# Properties predicted by machine learning for possibly hypothetical materials (not first-principles results)

RaTa2O6 [Pnma], Ra–Ta exchange defect, charge: 0 / ML-r2SCAN / energy cost of swapping two nearby atoms 6.68 eV
(001)-oriented W9Si surface [P4/mmm] / ML-r2SCAN / work function Φ 4.83 eV
Cd(0001) coating on GaN(11−20) / ML-r²SCAN+rVV10 with HSE06 band edges / Schottky barrier Φn 1.11 eV
InCu8Ag3Au4 [P4/mmm] / ML-r2SCAN / estimated electronic band gap 0.00 eV
Ba12Al14O33 [P1] / ML-r2SCAN / mh 16.5 mₑ
(010)-oriented Mg2ZnSe2S surface [P2_1], from the bulk band edges / ML-HSE06 / ionization potential 6.89 eV
interface of In0.0625Al0.875Ga0.0625N with AlGaN (12.5% Al) on a (0001) ZnO substrate / ML-HSE06 + SOC (remark: this method failed a lab check) / ΔEv (In0.0625Al0.875Ga0.0625N relative to Al0.125Ga0.875N) -0.37 eV
ZrMo2 contact to Si(001), with Pt segregation / ML-r²SCAN with HSE06 band edges (remark: this method failed a lab check) / Schottky barrier Φn 0.42 eV
(011)-oriented LaMo16Au7 surface [Fmmm] / ML-r2SCAN / work function Φ 4.10 eV
CsGeBi [C222_1] / ML-r2SCAN / incompressibility 11.8 GPa
In(101) (I4/mmm) contact to Cs2O(0001) (R-3m) / ML-r²SCAN+rVV10 with HSE06 band edges (remark: this method failed a lab check) / Schottky barrier Φn 1.65 eV
MgSe2O5 [Pbcn], S_O center, defect formation energy minimized over growth conditions / ML-r²SCAN with HSE06 band edges (remark: further charges may be stable) / formation energy with the Fermi level at midgap 4.24 eV